| Formula | Space group | System | Functional | Work function [eV] |
|---|---|---|---|---|
| Ca<sub>5</sub>Mg<sub>4</sub>(001) slab | C2/m, no. 12 | - | ML-DFT (r2SCAN) | 2.93 |
| Ta<sub>3</sub>Pd<sub>2</sub>(20-25) slab | R-3m, no. 166 | - | ML-r2SCAN+rVV10 | 4.28 |
| HfV<sub>3</sub>Ni<sub>6</sub>(101) slab | P2<sub>1</sub>/m, no. 11 | - | ML-DFT (r2SCAN) | 4.31 |
| Hf5Ti3BeCo3N2 | P4mm | (110) surface | ML-r2SCAN+rVV10 | 3.94 |